Surrogate-model predictions

With ML-estimated HSE06, we obtain for an extra, interstitial iron atom beside a chromium atom occupying a silicon site in silicon (remark: shallow levels aren't counted) a +1/0 ionization level above the VBM of 0.88 eV.

With ML-HSE06, we obtain for the first-neighbour pair formed by the Sc_Be substitutional defect and Si at a site normally held by Be in wurtzite BeO (remark: shallow levels aren't counted) a transition level above valence band (+1/-1) of 7.36 eV.

Calculations on the B_La-O_i complex in hexagonal La2O3 in P-3m1 with ML-estimated HSE06 (remark: shallow levels aren't counted) yield a +1/0 ionization level above the VBM of 1.21 eV.

Calculations on the first-neighbour pair formed by one Li atom in place of a host Ge atom and one Sr atom in place of a host Ge atom in hexagonal GeO2 with ML-estimated HSE06 (remark: shallow levels aren't counted) yield a +1/0 thermodynamic level (from VBM) of 1.61 eV.